Surrogate-model predictions

formula & theory & remark & W$_{sep}$ [J/m²] \\
\hline
TiSb$_{2}$(110) (I4/mcm) covered by Ta$_{2}$N(11$\bar{2}$$\bar{1}$) (P$\bar{3}$1m) & ML-r2SCAN+rVV10 & - & 2.68 \\
AlN(11$\bar{2}$0) (P6$_{3}$mc) covered by Cs$_{2}$PtC$_{2}$(11$\bar{2}$0) (P$\bar{3}$m1) & ML-r2SCAN+rVV10 & - & 0.71 \\
BaWO$_{4}$(001) (I4$_{1}$/a) covered by ZrGe(110) (Pnma) & ML-r2SCAN+rVV10 & this method failed a lab check: work of separation & 0.78 \\
CuPd(110) on NaF(110) (rock salt structure) & ML-r2SCAN+rVV10 & this method failed a lab check: a work of adhesion's change between two substrates & 0.66 \\
Pm-3m CoGa(110) on R-3 CaSnO3(01-12) & ML-r2SCAN+rVV10 & this method failed a lab check: work of separation & 1.1 \\
Fd-3m NdPt2(111) on Pm-3m SrHg(100) & ML-r2SCAN+rVV10 & - & 2.23 \\
Pm-3m YPd3(100) on Pnma SrHfO3(101) & ML-r2SCAN+rVV10 & this method failed a lab check: work of separation & 2.46 \\
CdS(110) (F$\bar{4}$3m) covered by TiNiSn(110) (F$\bar{4}$3m) & ML-r2SCAN+rVV10 & - & 2.08 \\
Pm-3m YPd3(100) on Fm-3m ErSb(100) & ML-r2SCAN+rVV10 & - & 2.45 \\
MgB$_{9}$N(0001) (R$\bar{3}$m) covered by LaAlO$_{3}$(0001) (R$\bar{3}$c) & ML-r2SCAN+rVV10 & - & 1.76 \\
CsICl$_{2}$(11$\bar{2}$0) (R$\bar{3}$m) covered by Cd(0001) (P6$_{3}$/mmc) & ML-r2SCAN+rVV10 & this method failed a lab check: work of separation & 0.29 \\
Cmcm BaZnOS(010) on P21/c Ba2Bi2O5(011) & ML-r2SCAN+rVV10 & - & 0.72 \\